Estimates, from a fitted model

For each compound: ML-estimated band gap [electron-volts]; ML-estimated Debye temperature [K]; ML-estimated melting point [K]; ML-estimated ion-clamped dielectric constant; ML-estimated Young's modulus E [GPa]
LaV2BiSe8 = 0.62 190 1172 12 48
CuInSe1.9Te0.1 (I-42d) = 0.97 220 1169 8 58
BaZrO0.89Se2.11 = 1.65 250 1721 7.4 90
ZnAg2Se2 (#72) = 1.17 180 1144 9 47
Tl2PdBr2.9Cl1.1 = 1.47 110 606 4.6 16
SrSm2ZnO5 = 4.54 400 2005 4.2 160
KLaSnO4 = 4.46 420 1893 3.7 140
Br3Cd3Sb2Tl = 1.79 140 743 6.8 29
MgSi0.92Sn0.08P2 = 2.17 430 1575 7.7 90
strontium thioaluminate = 4.96 340 1545 4.4 62
Ag0.95B0.05RhF4 (#14) = 2.70 220 896 3.3 44
Ba4AlCuSe6 = 2.47 210 1548 5.4 58
Eu2S3 = 1.69 260 1834 7.9 80
NaGd(SeO3)2 = 5.02 310 1098 3.4 62
Nb2ZnS6 = 1.16 280 1368 10 59
Na2ZnGeSe4 = 2.38 210 1003 5.6 33
Cs2Cd3S8Ge2 (#41) = 3.05 190 1130 4.5 33
Li2Nd3TaSeO7 = 2.97 360 1802 4.7 130
CsFeAs2O6.86S0.14 = 2.80 320 1177 3.0 66
MgO0.95S0.05 = 7.15 900 2719 3.1 290
Sr0.2Ba0.8ZrO3 = 4.96 530 2663 4.3 230
ZnCl1.3I0.7 = 5.00 150 624 3.3 20
SrYb2S4 = 2.39 270 1907 5.5 80
Zn0.93Hg0.07Te = 1.88 210 1396 7.5 59
La6Re7ClO24 = 0.81 360 1747 6.1 150
SrGaAlO4 = 5.67 440 1917 2.8 110
LiInTe1.96Se0.04 = 1.80 180 964 6.3 29
SbP (R3m) = 1.12 260 939 28 74
TaAg2P2S8 = 1.85 210 1003 6.5 38
YBrO = 5.78 260 1657 3.9 66
CsBiSeCl2 = 1.47 150 853 5.6 28
BaCuSbSe1.8S1.2 = 1.58 210 1028 7.9 50